Crystal; Space group; Theory; Result
orthorhombic La2AuAs; No. 63; ML-r2SCAN, quasi-harmonic to first order; mean linear thermal expansion coefficient at room temperature from r2SCAN 12 ppm/°C
orthorhombic La2PtSi; No. 38; ML-r2SCAN, quasi-harmonic to first order; mean linear thermal expansion coefficient at room temperature from r2SCAN 11 ppm/°C
Co2NiSi; Fm-3m; ML-r²SCAN; average linear thermal expansion coefficient at room temperature 11 ppm/°C
MgCdGa; Pnma; ML-r²SCAN; average linear thermal expansion coefficient at room temperature 21 ppm/°C
rhombohedral Sn2GeTe; No. 166; ML-r²SCAN; average linear thermal expansion coefficient at room temperature 20 ppm/°C
tetragonal Na3SbTi4; No. 121; ML-r²SCAN; average linear thermal expansion coefficient at room temperature 22 ppm/°C
hexagonal ordered Ca2Zn0.5Hg0.5N; No. 194; ML-r2SCAN, quasi-harmonic to first order; mean linear thermal expansion coefficient at room temperature from r2SCAN 16 ppm/°C
trigonal Co7Cu2; No. 162; ML-r2SCAN, quasi-harmonic to first order; mean linear thermal expansion coefficient at room temperature from r2SCAN 12 ppm/°C
orthorhombic LaY2Co; No. 62; ML-r2SCAN, quasi-harmonic to first order; mean linear thermal expansion coefficient at room temperature from r2SCAN 10 ppm/°C
cubic ordered BeTe0.25Se0.75; No. 215; ML-r2SCAN+rVV10; average linear thermal expansion coefficient at room temperature 7 ppm/°C
YZr3C4; P-1; ML-r2SCAN, quasi-harmonic to first order; mean linear thermal expansion coefficient at room temperature from r2SCAN 6 ppm/°C
monoclinic RbYSiS4; No. 4; ML-r2SCAN+rVV10; average linear thermal expansion coefficient at room temperature 18 ppm/°C
rhombohedral NaRuSi; No. 160; ML-r2SCAN, quasi-harmonic to first order; mean linear thermal expansion coefficient at room temperature from r2SCAN 16 ppm/°C
tetragonal Ta3WMo4; No. 123; ML-r2SCAN, quasi-harmonic to first order; mean linear thermal expansion coefficient at room temperature from r2SCAN 5 ppm/°C
cubic Pd2MnSi; No. 225; ML-r2SCAN, quasi-harmonic to first order; mean linear thermal expansion coefficient at room temperature from r2SCAN 15 ppm/°C
Y6Bi9S5Br35; P21/c; ML-r2SCAN+rVV10, quasi-harmonic to first order; mean linear thermal expansion coefficient at room temperature from r2SCAN 20 ppm/°C
monoclinic Ca2EuRuO6; No. 7; ML-r2SCAN, quasi-harmonic to first order; mean linear thermal expansion coefficient at room temperature from r2SCAN 8 ppm/°C
orthorhombic KNaMgCl4; No. 62; ML-r2SCAN, quasi-harmonic to first order; mean linear thermal expansion coefficient at room temperature from r2SCAN 34 ppm/°C
monoclinic Zn3Sn4Rh8PbO24; No. 4; ML-r²SCAN; average linear thermal expansion coefficient at room temperature 6 ppm/°C
rhombohedral Al3C; No. 166; ML-r2SCAN+rVV10; average linear thermal expansion coefficient at room temperature 11 ppm/°C
orthorhombic BaSrGaSi; No. 38; ML-r²SCAN; average linear thermal expansion coefficient at room temperature 15 ppm/°C
hexagonal VW11O17; No. 194; ML-r2SCAN, quasi-harmonic to first order; mean linear thermal expansion coefficient at room temperature from r2SCAN 4 ppm/°C
orthorhombic Ir5ScIn4; No. 25; ML-r2SCAN, quasi-harmonic to first order; mean linear thermal expansion coefficient at room temperature from r2SCAN 9 ppm/°C
FeZn; Pm-3m; ML-r²SCAN; average linear thermal expansion coefficient at room temperature 15 ppm/°C
orthorhombic Pd29Tl7; No. 25; ML-r2SCAN, quasi-harmonic to first order; mean linear thermal expansion coefficient at room temperature from r2SCAN 14 ppm/°C
BO; P-62m; ML-r²SCAN; average linear thermal expansion coefficient at room temperature 6 ppm/°C
tetragonal Ru2VO6; No. 136; ML-r2SCAN+U; average linear thermal expansion coefficient at room temperature 5 ppm/°C
tetragonal Mg2HgSiS4; No. 121; ML-r²SCAN; average linear thermal expansion coefficient at room temperature 7 ppm/°C
trigonal MgSn7O8; No. 156; ML-r²SCAN; average linear thermal expansion coefficient at room temperature 11 ppm/°C
Ta3Ti21Mn7Ir2RuC14; P63/mmc; ML-r²SCAN; average linear thermal expansion coefficient at room temperature 7 ppm/°C
trigonal Nd2Si4Ni3Ir; No. 164; ML-r²SCAN; average linear thermal expansion coefficient at room temperature 10 ppm/°C
hexagonal CaMg2Co9; No. 191; ML-r²SCAN; average linear thermal expansion coefficient at room temperature 13 ppm/°C